Neural-network predictions for known or invented materials:

ML-r²SCAN predicts that a MoRh3 contact to InP (110) has an interface energy per unit area of 0.26 J/m^2.
ML-r²SCAN predicts that HfAl3 on 6H-SiC(0001) has an interface energy per unit area of 1.83 J/m^2.
ML-r²SCAN gives a ScRh contact to O-terminated diamond (111) an interface energy per unit area of -6.11 J/m^2.
ML-r²SCAN gives an AuGa contact to diamond (110) an interface energy per unit area of 4.05 J/m^2.
ML-r²SCAN gives BeCu on Si(001) an interface energy per unit area of 1.22 J/m^2.
ML-r²SCAN predicts that a TiCu2Al contact to 3C-SiC (110) has an interface energy per unit area of 2.08 J/m^2.
ML-r²SCAN predicts that Pt7Cu on GaAs(001) has an interface energy per unit area of -0.18 J/m^2.
ML-r²SCAN gives a Ti2Ga3 contact to AlGaN2 (0001) an interface energy per unit area of 0.56 J/m^2.
ML-r²SCAN gives IrSn on GaSb(110) an interface energy per unit area of 0.50 J/m^2.
ML-r²SCAN gives a Mg3La contact to AlGaAs2 (110) an interface energy per unit area of -0.84 J/m^2.
ML-r²SCAN predicts that Nb6C5 on AlGaN2(0001) has an interface energy per unit area of 0.08 J/m^2.
ML-r²SCAN predicts that a TaMoN contact to BAs (001) has an interface energy per unit area of 0.23 J/m^2.
ML-r²SCAN gives a NbRh3 contact to AlGaSb2 (001) an interface energy per unit area of 0.25 J/m^2.
ML-r²SCAN gives an YAs contact to CdSe (0001) an interface energy per unit area of -0.64 J/m^2.
ML-r²SCAN predicts that a CuZn contact to Si (100) has an interface energy per unit area of 1.06 J/m^2.
ML-r²SCAN gives an AuAl2 contact to Ge (100) an interface energy per unit area of 0.94 J/m^2.
ML-r²SCAN gives an YPt2 contact to AlGaN2 (000-1) an interface energy per unit area of 1.31 J/m^2.
ML-r²SCAN predicts that a Ni3Sn4 contact to GaP (110) has an interface energy per unit area of 0.94 J/m^2.
ML-r²SCAN gives a FeGe contact to AlGaSb2 (001) an interface energy per unit area of 1.40 J/m^2.
ML-r²SCAN gives a MoRh3 contact to AlAs (110) an interface energy per unit area of 0.62 J/m^2.
ML-r²SCAN predicts that ZrPd3 on 3C-SiC(110) has an interface energy per unit area of 2.14 J/m^2.
ML-r²SCAN predicts that a ScNi2Ga contact to Si (100), with Mo segregation has an interface energy per unit area of 0.19 J/m^2.
ML-r²SCAN predicts that a ZrCo contact to Ge (111) has an interface energy per unit area of 0.05 J/m^2.
ML-r²SCAN gives a HfRu contact to AlGaSb2 (110) an interface energy per unit area of 0.84 J/m^2.
ML-r²SCAN gives a MoRh3 contact to GaN (000-1) an interface energy per unit area of 1.45 J/m^2.
ML-r²SCAN predicts that a TiNi2Ga contact to Si (100) has an interface energy per unit area of 0.44 J/m^2.
ML-r²SCAN predicts that a V3Sn contact to 4H-SiC (0001) has an interface energy per unit area of 1.61 J/m^2.
ML-r²SCAN predicts that a Zr3In contact to AlAs (001) has an interface energy per unit area of 0.04 J/m^2.
ML-r²SCAN predicts that a MoIr3 contact to AlGaAs2 (110) has an interface energy per unit area of 1.21 J/m^2.
ML-r²SCAN predicts that Hf2Si on InAlAs2(110) has an interface energy per unit area of 0.86 J/m^2.
ML-r²SCAN predicts that Au on Cd2SeTe(110) has an interface energy per unit area of 0.62 J/m^2.
ML-r²SCAN predicts that a ZrMo2 contact to BAs (110) has an interface energy per unit area of 0.37 J/m^2.